Machine-learning estimates, not calculations

Calculations on TiAl3(112) on top of Pt(110) with surrogate r²SCAN+rVV10 yield a work of separation of 5.04 J/m².